# Machine-learning estimates for real and hypothetical materials (not simulated directly)

Task: estimate the ML-HSE06 result for orthorhombic Mg₂ZnS₃ [Cmc2₁].
Answer: estimated band-gap energy 4.2 eV